{"compound": "cubic SrN2O6(110) on top of cubic HfO2(110), coincidence cell 2", "method": "ML-r2SCAN+rVV10 with HSE06 band edges", "valence-band offset (SrN2O6 minus HfO2) [eV]": -1.77}
{"compound": "rhombohedral RbLaS2(0001) on top of trigonal MgCl2(0001)", "method": "ML-r2SCAN+rVV10 with HSE06 band edges", "valence-band offset (RbLaS2 minus MgCl2) [eV]": 6.12}
{"compound": "cubic RuS2(100) on top of tetragonal SrHCl(001)", "method": "ML-r2SCAN+rVV10 with HSE06 band edges", "valence-band offset (RuS2 minus SrHCl) [eV]": 1.32}
{"compound": "rhombohedral CaCN2(01-12) on top of cubic CdF2(110)", "method": "ML-r2SCAN+rVV10 with HSE06 band edges", "valence-band offset (CaCN2 minus CdF2) [eV]": 3.72}
{"compound": "trigonal MgBr2(0001) on top of cubic ZnTe(110)", "method": "ML-r2SCAN+rVV10 with HSE06 band edges", "valence-band offset (MgBr2 minus ZnTe) [eV]": -2.54}
{"compound": "Fm-3m CdF2(110) on Fm-3m PbS(100)", "method": "ML-r2SCAN+rVV10 with HSE06 band edges", "valence-band offset (CdF2 minus PbS) [eV]": -4.55}
{"compound": "orthorhombic RbO(001) on top of cubic CdS(110)", "method": "ML-r2SCAN+rVV10 with HSE06 band edges", "valence-band offset (RbO minus CdS) [eV]": 1.74}
{"compound": "C2/c LaNbO4(22-1) on I-4 InPS4(100)", "method": "ML-r2SCAN+rVV10 with HSE06 band edges", "valence-band offset (LaNbO4 minus InPS4) [eV]": -1.20}